Rough figures, taken from calculations and perturbed at random

[approximate HSE06] monoclinic HfO2 (space group P21/c), Nb at a site normally held by Hf adjacent to Ca on the Hf sublattice (remark: the host may rearrange around Ca_Hf(0)): charge-neutral pair binding energy = 2.79 eV